Estimated by a model fitted to DFT

We ran surrogate r²SCAN on interstitial vanadium diffusion in polar orthorhombic HfO$_2$ [#29] (+1 charge state) and found that its migration barrier is 2.32 eV.

When Zr migration by the vacancy mechanism in SiC [P63mc] (4H, on C's site, paired with a vacancy of C, charge 0) is calculated with ML-r²SCAN, the migration barrier is 4.51 eV.